{"formula": "MoN-terminated molybdenum mononitride (11−20) with a nickel monoaluminide (110) overlayer", "xc": "ML-r2SCAN+rVV10", "remark": "this method failed a lab check", "Wad (capped at 2γ_metal) [J/m²]": 3.02}
{"formula": "potassium magnesium fluoride (110) with a copper(001) overlayer", "xc": "ML-r2SCAN+rVV10", "remark": "this method failed a lab check", "Wad (capped at 2γ_metal) [J/m²]": 0.56}
{"formula": "tantalum pentoxide (111) with a palladium(001) overlayer", "xc": "ML-r2SCAN+rVV10", "remark": "this method failed a lab check", "Wad (capped at 2γ_metal) [J/m²]": 1.12}
{"formula": "tungsten monoboride (112) with a silver(111) overlayer", "xc": "ML-r2SCAN+rVV10", "remark": "this method failed a lab check", "Wad (capped at 2γ_metal) [J/m²]": 2.36}
{"formula": "aluminum fluoride (10−10) with a copper(001) overlayer", "xc": "ML-r2SCAN+rVV10", "remark": "this method failed a lab check", "Wad (capped at 2γ_metal) [J/m²]": 0.304}
{"formula": "Pd(111) on Ca-ended CaZrO3(010) (orthorhombic perovskite structure)", "xc": "ML-r2SCAN+rVV10", "remark": "this method failed a lab check", "Wad (capped at 2γ_metal) [J/m²]": 1.28}
{"formula": "Nb-terminated Nb2AlC(0001) with a tantalum(110) overlayer", "xc": "ML-r2SCAN+rVV10", "remark": "this method failed a lab check", "Wad (capped at 2γ_metal) [J/m²]": 5.3}
{"formula": "CoAl(110) on PbF2(111) (fluorite structure)", "xc": "ML-r2SCAN+rVV10", "remark": "this method failed a lab check", "Wad (capped at 2γ_metal) [J/m²]": 0.80}
{"formula": "diplatinum silicide (101) with a calcium(111) overlayer", "xc": "ML-r2SCAN+rVV10", "remark": "this method failed a lab check", "Wad (capped at 2γ_metal) [J/m²]": 1.14}
{"formula": "Re(0001) on RhSi(110) (FeSi structure)", "xc": "ML-r2SCAN+rVV10", "remark": "this method failed a lab check", "Wad (capped at 2γ_metal) [J/m²]": 4.01}
{"formula": "calcium tungstate (001) with a CuPd(110) overlayer", "xc": "ML-r2SCAN+rVV10", "remark": "this method failed a lab check", "Wad (capped at 2γ_metal) [J/m²]": 0.69}
{"formula": "quartz-type germanium dioxide (0001) with a gallium(010) overlayer", "xc": "ML-r2SCAN+rVV10", "remark": "this method failed a lab check", "Wad (capped at 2γ_metal) [J/m²]": 0.283}
{"formula": "dinickel boride (101) with a molybdenum(110) overlayer", "xc": "ML-r2SCAN+rVV10", "remark": "this method failed a lab check", "Wad (capped at 2γ_metal) [J/m²]": 5.1}
{"formula": "tungsten monoboride (110) with a rhodium(111) overlayer", "xc": "ML-r2SCAN+rVV10", "remark": "this method failed a lab check", "Wad (capped at 2γ_metal) [J/m²]": 4.63}
{"formula": "tantalum disilicide (0001) with a sodium(110) overlayer", "xc": "ML-r2SCAN+rVV10", "remark": "this method failed a lab check", "Wad (capped at 2γ_metal) [J/m²]": 0.52}
{"formula": "sodium chloride (001) with a platinum(001) overlayer", "xc": "ML-r2SCAN+rVV10", "remark": "this method failed a lab check", "Wad (capped at 2γ_metal) [J/m²]": 0.58}